Machine-learning estimates, not calculations

3C-SiC, Ge_Si-Te_Si pair
functional: ML-predicted HSE06
binding energy of the neutral pair: -0.08 eV

periclase (MgO), Na on Mg's site next to interstitial Cl
functional: estimated HSE06
binding energy for Na_Mg(-1) + Cl_i(+1) → Na_Mg–Cl_i(0): 0.82 eV

rutile SnO2, complex of Ga substituting for Sn and interstitial Cr
functional: estimated HSE06
remark: shallow levels aren't counted
transition level above valence band (+1/0): 2.81 eV

α-Al2O3, substitutional magnesium on the aluminum sublattice paired with interstitial nickel
functional: estimated HSE06
binding energy (positive if they attract) (Mg_Al(-1) + Ni_i(+2) → Mg_Al–Ni_i(+1)): 1.18 eV

bixbyite Sc2O3, 1NN complex of the S-on-O substitution with an extra Cl atom between lattice sites
functional: ML-predicted HSE06
remark: shallow levels aren't counted
position of the +3/+1 level above the VBM: 1.83 eV

GaSb [F-43m], interstitial fluorine diffusion, zinc-blende, charge -1
functional: ML-predicted r2SCAN
migration barrier: 0.95 eV

monoclinic HfO2, single La atom replacing Hf next to an extra K atom between lattice sites
functional: surrogate HSE06
energy released by the reaction La_Hf(0) + K_i(+1) → La_Hf–K_i(+1): 0.24 eV

zinc-blende GaAs [F-43m], Si_As substitution beside Se substituting for As
functional: ML-estimated HSE06
association energy for Se_As(+1) + Si_As(-1) → Se_As–Si_As(0): 0.28 eV

c-In2O3, first-neighbour pair formed by an extra Na atom between lattice sites and substitutional Zn on the In site
functional: surrogate HSE06
binding energy evaluated at the host's own trapped hole's level: -0.1 eV

garnet Y3Al5O12, Re atom at an interstitial site with charge +3
functional: estimated r2SCAN
activation energy for migration: 1.49 eV

orthorhombic Si2N2O, I occupying one O site adjacent to C at a site normally held by O
functional: estimated HSE06
remark: shallow levels aren't counted
+2/+1 thermodynamic level (from VBM): 0.56 eV

wurtzite GaN, Fe_int in the +3 charge state
functional: surrogate r2SCAN
migration barrier: 1.48 eV